Approximate values from a learned model.

Mn15O20Cl6 in Fm-3m by ML-r²SCAN+U → distance to the next valence band of its spin 0.002 eV
Mg4RhIn3 in P4/mmm by ML-DFT (r2SCAN) → width of hyperbolic range 0.000 eV
La3Zn2 in P4/mmm by ML-DFT (r2SCAN) → hydrostatic bulk modulus 39 GPa
Pnma LaInO3(100) on Fdd2 Ba3P4(010) by ML-r²SCAN+rVV10 → shortest distance across 2.43 Å
AuCu3-type TmIn3(100)/tetragonal ZnGa2Te4(100) by ML-r²SCAN+rVV10 → shortest distance across 2.81 Å
melt-quenched amorphous PbGeS (atomic ratio Pb:Ge:S = 16:48:36) by ML-r²SCAN+rVV10 (remark: a learned potential made the glass) → mean bond length 2.542 Å
AuGaTeS in I212121 by ML-DFT (r2SCAN) → zero point energy 27.4 meV/atom
C8H8ClNO2 in P21 by ML-r²SCAN+rVV10 → universal anisotropy index 2.79